Estimates, from a fitted model

Columns: ML-estimated band gap [electron-volts]; ML-estimated Youngs modulus [GPa]
strontium vanadium copper oxide (Sr2V2CuO8) 2.09, 91
SiGe7 0.83, 123
Sr3Cu3(VO4)4 1.85, 90
TiNbHO5 3.15, 144
Cs2I4Mn 3.84, 13.3
barium indium phosphide (Ba3InP3) 1.07, 55
copper palladium selenide (Cu2PdSe8) 0.88, 48.0
potassium silver tin oxide (K3AgSn3O8) 3.13, 138
Ca0.2Sr0.8MgC2O6 6.72, 103
InGaAg2S4 2.24, 49.9
NaLa2H2ClO4 5.35, 71
YTa2Tl5Ag2Se10 1.41, 35.2
Ba2GaSbS5 2.58, 51
K3Ta2SbS11 (Cc) 2.15, 27.0
MnAsS3 2.10, 47.8
KTa3(SeO6)2 3.98, 94
K3Nb2AsSe6.6O4.4 1.83, 31.0
LaHF2 5.80, 84
In2H6Se3O12 4.68, 47.4
Tl2GeO3 2.84, 36.4
yttrium aluminum nitride (Y0.1Al0.9N) 5.06, 254
lanthanum iron palladium oxide (LaFe0.7Pd0.3O3) 1.50, 170
Rb4Mg2CuSi2As6 1.38, 37.0
As1.6P0.4S3 2.50, 24.8